Estimates for ideal, clean interfaces

surrogate r2SCAN+rVV10 predicts that Fm-3m MgS(100) on Pnma SrSnO3(101) has a work of separation of 0.96 J/m².
surrogate r2SCAN+rVV10 gives orthorhombic Ag<sub>3</sub>Sn(001) on a tetragonal RbAgO(110) substrate (remark: this method failed a lab check: work of separation) a work of separation of 0.54 J/m².
surrogate r2SCAN+rVV10 predicts that cubic PtSn<sub>2</sub>(110) on a hexagonal NbN(10-10) substrate has a work of separation of 0.83 J/m².
surrogate r2SCAN+rVV10 predicts that tetragonal GeO<sub>2</sub>(110) on a X<sub>1</sub>-La<sub>2</sub>SiO<sub>5</sub>(100) substrate has a work of separation of 1.44 J/m².